amorphous Fe64B30Ta6; ML-r2SCAN (remark: a learned potential made the glass); formation energy: -0.03 eV/atom
BePt3Pd6 (P2_1/m); ML-r2SCAN; plasma frequency: 3.92 eV
AlInS (P4/nmm); ML-r2SCAN+rVV10; energy of formation: -0.54 eV/atom
PrAlS2 (P21/c), at 300 K; ML-r2SCAN; isotopically pure lattice thermal conductivity: 4.0 W/(m K)
La17Bi6GaO36 (P1), (111) surface, from the bulk band edges; ML-r2SCAN; ionization energy: 4.63 eV
Al2Sc2Mg5B2O14 (I-4); ML-r2SCAN+rVV10; predicted band gap: 4.69 eV
AlGeAs (R-3m), T/K = 300; ML-r2SCAN+rVV10; isotopically pure lattice thermal conductivity: 44 W/(m K)
largely disordered AgAl gate on a-HfO2, interfacial oxygen 2 nm⁻²; ML-r2SCAN (remark: a learned potential made the glass); unrelaxed work of separation: 2.98 J/m²
ordered CaGe0.75Si0.25 (Pm), Ca and Si on each other's sites, charge: 0; ML-r2SCAN; energy to exchange two nearby atoms: 3.33 eV
Sc12Ta2Fe4Ni6Sn15 (F222); ML-r2SCAN; plasma frequency: 1.48 eV
La4Bi2Te3 (P-3m1), (0001) surface, from the bulk band edges; ML-HSE06; ionization energy: 5.88 eV
Bi2Ba2O7 (Imma), K-for-Ba substitution; ML-DD-RSH-CAM (remark: further charges may be stable); transition level above valence band (0/-1): 1.44 eV
SrSc2S4 (Pnma); ML-r2SCAN; shear modulus: 42.4 GPa
ScBS3 (Pna2_1); ML-r2SCAN; bulk modulus: 55 GPa
rhombohedral Ga2O3(0001)/hexagonal LaZn5(0001) interface; ML-r2SCAN+rVV10 (remark: this method failed a lab check); work of separation: 2.04 J/m²
Co2Si (Amm2); ML-r2SCAN; plasma frequency: 2.65 eV
Lu gate on a-HfSiO4, interfacial oxygen 4.5 nm⁻²; ML-r2SCAN (remark: a learned potential made the glass); unrelaxed work of separation: 3.44 J/m²
VSe6Br2 (P-1); ML-r2SCAN and r2SCAN+rVV10; electronic permittivity: 7.47
MgTi4N3 (P63/mmc); ML-r2SCAN; predicted band gap: 0.00 eV
Cu2ThSi2 (I4/mmm); ML-r2SCAN; phonon-limited resistivity at 300 K: 21.7 μΩ cm
TiSc16Zr7Mg7SrO8 (P4/mmm), neutral vacant O site, O-rich conditions; ML-r2SCAN; defect formation energy: 6.65 eV
Hf2Ni–Si(111) interface, with segregated P; ML-r2SCAN; interface energy: -0.46 J/m²
GdO2H(120) surface (Pmn2_1); ML-r2SCAN+rVV10; surface energy: 0.96 J/m2
elpasolite GdNaCs2Br6; ML-r2SCAN; shear modulus: 9.5 GPa
H2Ni2S3O12 (Cc); ML-r2SCAN+U; energy of formation: -1.46 eV/atom
Zr5Ge3 on ZnO(0001); ML-r2SCAN with HSE06 band edges (remark: this method failed a lab check); electron barrier: -0.77 eV
Rb2GeO3(121) surface (Immm); ML-r2SCAN; ionization energy: 4.13 eV
amorphous Ti37Ga36Se27; ML-r2SCAN+rVV10 (remark: a learned potential made the glass); formation energy: -0.56 eV/atom
LaO(OH) (Pmna), at 300 K; ML-r2SCAN+U; isotopically pure lattice thermal conductivity: 4.9 W/(m K)
Al7In8CuO24 (P-6m2); ML-HSE06; electronic permittivity: 4.11
Rb6In2HgS6 (P-6); ML-r2SCAN; electronic permittivity by r2SCAN: 3.86
crystalline Ag3Re gate on a-HfSiO4, interfacial oxygen 4.5 nm⁻²; ML-r2SCAN (remark: a learned potential made the glass); unrelaxed work of separation: 1.50 J/m²